These calculated values have been blurred a little, so none is exact.

Estimated binding energy (positive if they attract) (between neutral defects) for N on O's site next to a vacancy of O in hexagonal La2O3 (P-3m1) (remark: a level of N_O–v_O may be missing) (approximate HSE06): 2.3 eV.
For the segregation energy per defect of a Σ27(115) grain boundary in Co with Si for its tight atom, approximate r2SCAN (VASP) yields about -0.3 eV.
In this work, the lowest energy found relative to the nearest pair (charge -1, 4.54 Å apart) for F on N's site next to a vacancy of Ga in wurtzite GaN (P63mc) at the approximate r2SCAN level is about 1.9 eV.
At the approximate r2SCAN level, the segregation energy (from the interior of Ge) for Ga in place of Ge or Si at the interface of Ge on Si0.25Ge0.75(001) (1.59×10¹⁴ per cm²) (remark: the alloy is an ordered stand-in) is 0.01 eV.
We consider In0.5Ga0.5As/In0.375Al0.125Ga0.5As, pseudomorphic on InP(001), for which the approximate HSE06+SOC electron barrier from the first layer into the second is 0.08 eV.
[approximate HSE06] The segregation energy (from the interior of In0.25Ga0.75N) for C in place of N at the interface of In0.25Ga0.75N on GaN(0001) (2.85×10¹⁴ per cm²) is about -0.06 eV.
Here the transition level above valence band (+3/+2) for a S–Zr defect pair (S(O)–Zr(Si)) in α-quartz SiO2 (remark: S_O–Zr_Si(+3) may not be converged; the host may rearrange around S_O–Zr_Si(+2)) is given by approximate HSE06 as about 0.34 eV.
Checked the approximate HSE06 transition level below conduction band (-2/-3) for an As–vacancy defect pair (As(Si)–V(Si)) in zinc-blende SiGe (alloy with ordered site occupancy) (remark: As_Si–v_Si(-2) can rearrange into a lower defect; As_Si–v_Si(-3) can rearrange into a lower defect) and got 0.00 eV.
[approximate HSE06] The binding energy (positive if they attract) (between neutral defects) for a Be–Be defect pair (Be(Si)–Be(Si)) in 4H-SiC (remark: Be_Si–Be_Si(0) may not be converged; Be_Si–Be_Si can rearrange into a lower defect) is 0.15 eV.
For C(i) diffusion in orthorhombic Si2N2O (#36, doubly negative), the upper bound on the migration barrier (in all three dimensions) expected from approximate r2SCAN is 3.18 eV.
Question: For sample 4 of the contact of amorphous Ti0.50(Si,Ge)0.50 on Si0.5Ge0.5 with Ge replaced by Sb at plane 4, site 3 (1 Ge and 3 Si neighbours), what is the shift of the electron barrier in approximate r2SCAN (VASP, relaxed)? Answer: about -0.54 eV.
In approximate HSE06, the binding energy (positive if they attract) (between neutral defects) associated with Cl on Se's site next to P on Se's site in 2H-WSe2 (P63/mmc) is 1.26 eV.
For the crystalline Hf3Pd/amorphous ZrO2 interface (remark: a learned potential made the glass), the unrelaxed work of separation at the approximate r2SCAN level of theory is about 4.55 J/m².
Within the approximate r2SCAN approximation, the binding energy (positive if they attract) (As_N(0) + Ge_Ga(+1) → As_N–Ge_Ga(+1)) for As on N's site next to Ge on Ga's site in wurtzite GaN (P63mc) takes the value 0.3 eV.
The approximate r2SCAN+rVV10 with HSE06 band edges hole barrier from the lower sheet into the upper for a BiOCl/SiH heterobilayer (remark: this method failed a lab check: barrier for holes) is about 2.42 eV.
Approximate PBE0 puts the binding energy (positive if they attract) (Mg_B(+1) + v_B(0) → Mg_B–v_B(+1)) for a Mg–vacancy defect pair (Mg(B)–V(B)) in hexagonal BN (remark: Mg_B–v_B(+1) can rearrange into a lower defect; Mg_B–v_B can rearrange into a lower defect; v_B can rearrange into a lower defect) at 3.3 eV.
